Surrogate-model predictions

{"formula": "YOF", "sg": "R-3m", "case": "Ti migration by the interstitial mechanism, rhombohedral, charge +2", "xc": "ML-predicted HSE06", "migration barrier [eV]": 2}
{"formula": "alpha-quartz GeO2", "case": "complex formed by carbon replacing oxygen and sodium replacing germanium (C_{O}–Na_{Ge})", "xc": "ML-predicted HSE06", "remark": "shallow levels aren't counted", "trap level Et − Ev (+3/+2) [eV]": 1.92}
{"formula": "orthorhombic Si2N2O", "sg": "Cmc21, #36", "case": "complex formed by fluorine replacing nitrogen and hafnium replacing silicon (F_{N}–Hf_{Si})", "xc": "ML-estimated HSE06", "remark": "shallow levels aren't counted", "trap level Et − Ev (+2/0) [eV]": 2.79}
{"formula": "wurtzite GaN", "sg": "P63mc", "case": "In on Ga's site next to a vacancy of N", "xc": "ML-predicted HSE06", "binding energy (positive means attraction) for neutral defects [eV]": 0.75}
{"formula": "tetragonal HfSiO4", "sg": "I41/amd, #141", "case": "Mn_{i} diffusion, zircon-type, +1 charge state", "xc": "ML-estimated r2SCAN", "migration barrier [eV]": 0.67}
{"formula": "rutile TiO2", "sg": "P42/mnm, #136", "case": "complex formed by iron replacing titanium and hafnium replacing titanium (Fe_{Ti}–Hf_{Ti})", "xc": "ML-predicted HSE06", "binding energy (positive means attraction) for Fe_{Ti}^+1 + Hf_{Ti}^0 → (Fe_{Ti}-Hf_{Ti})^+1 [eV]": 0.03}
{"formula": "Si", "case": "complex formed by a substitutional indium impurity and a substitutional oxygen impurity (In_{Si}–O_{Si})", "xc": "estimated HSE06", "binding energy (positive means attraction) for EF at the VBM [eV]": 2.08}
{"formula": "wurtzite AlN", "sg": "P63mc", "case": "vacancy of Al next to interstitial Cr", "xc": "estimated HSE06", "binding energy (positive means attraction) for V_{Al}^0 + Cr_{i}^+2 → (V_{Al}-Cr_{i})^+2 [eV]": 3.75}
{"formula": "ZnTe", "case": "complex formed by hafnium replacing zinc and titanium replacing zinc (Hf_{Zn}–Ti_{Zn})", "xc": "ML-predicted HSE06", "binding energy (positive means attraction) for EF at midgap [eV]": 0.23}
{"formula": "monoclinic HfO2", "sg": "P21/c, #14", "case": "complex formed by nickel replacing hafnium and titanium replacing hafnium (Ni_{Hf}–Ti_{Hf})", "xc": "surrogate HSE06", "remark": "shallow levels aren't counted", "trap level Et − Ev (-1/-2) [eV]": 1.69}
{"formula": "InP", "case": "complex formed by chlorine replacing phosphorus and lithium replacing indium (Cl_{P}–Li_{In})", "xc": "ML-HSE06", "binding energy (positive means attraction) for Cl_{P}^+2 + Li_{In}^-2 → (Cl_{P}-Li_{In})^0 [eV]": 1.91}
{"formula": "beta-Ga2O3", "case": "complex formed by a hydrogen interstitial and a vanadium interstitial", "xc": "surrogate HSE06", "binding energy (positive means attraction) for H_{i}^+1 + vanadium_{i}^+1 → (H_{i}-vanadium_{i})^+2 [eV]": -0.1}
{"formula": "Ge", "case": "Hf_{i} diffusion, +1 charge state", "xc": "ML-predicted r2SCAN", "migration barrier [eV]": 1.86}
{"formula": "low quartz (SiO2)", "case": "complex formed by tin replacing silicon and an oxygen vacancy (Sn_{Si}–V_{O})", "xc": "estimated HSE06", "remark": "shallow levels aren't counted", "trap level Et − Ev (+2/0) [eV]": 2.13}
{"formula": "YF3", "sg": "Pnma", "case": "S migration by the interstitial mechanism, orthorhombic, charge 0", "xc": "ML-predicted HSE06", "migration barrier [eV]": 0.64}
{"formula": "4H-SiC", "case": "complex formed by fluorine replacing carbon and a chromium interstitial (F_{C}–Cr_{i})", "xc": "ML-estimated HSE06", "binding energy (positive means attraction) for F_{C}^+1 + Cr_{i}^+1 → (F_{C}-Cr_{i})^+2 [eV]": 0.87}
{"formula": "CdTe", "case": "Ru_{i} diffusion, +1 charge state", "xc": "ML-estimated r2SCAN", "migration barrier [eV]": 0.62}
{"formula": "monoclinic InGaZnO4", "sg": "P2/m, #10", "case": "complex formed by beryllium replacing indium and rhenium replacing gallium (Be_{In}–Re_{Ga}), ordered alloy", "xc": "surrogate HSE06", "remark": "shallow levels aren't counted", "trap level Et − Ev (+3/+2) [eV]": 1.58}
{"formula": "tetragonal SnO", "sg": "P4/nmm, #129", "case": "Ta_{i} diffusion, tetragonal, +5 charge state", "xc": "estimated HSE06", "migration barrier [eV]": 1.38}
{"formula": "MgO", "case": "complex formed by germanium replacing magnesium and tin replacing magnesium (Ge_{Mg}–Sn_{Mg})", "xc": "surrogate HSE06", "binding energy (positive means attraction) for EF at midgap [eV]": -1.65}
{"formula": "cubic In2O3", "sg": "Ia-3, #206", "case": "Br_{i} diffusion, bixbyite, +3 charge state", "xc": "estimated HSE06", "migration barrier [eV]": 1.53}
{"formula": "cubic Sc2O3", "case": "complex formed by tantalum replacing scandium and zirconium replacing scandium (Ta_{Sc}–Zr_{Sc})", "xc": "ML-HSE06", "binding energy (positive means attraction) for EF at midgap [eV]": -0.36}
{"formula": "alpha-Al2O3", "sg": "R-3c", "case": "Re on Al's site next to interstitial N", "xc": "ML-predicted HSE06", "binding energy (positive means attraction) for Re_{Al}^-2 + N_{i}^-1 → (Re_{Al}-N_{i})^-3 [eV]": 0.1}
{"formula": "hexagonal La2O3", "sg": "P-3m1, #164", "case": "complex formed by beryllium replacing lanthanum and potassium replacing lanthanum (Be_{La}–K_{La})", "xc": "estimated HSE06", "binding energy (positive means attraction) for Be_{La}^0 + K_{La}^0 → (Be_{La}-K_{La})^0 [eV]": 1.17}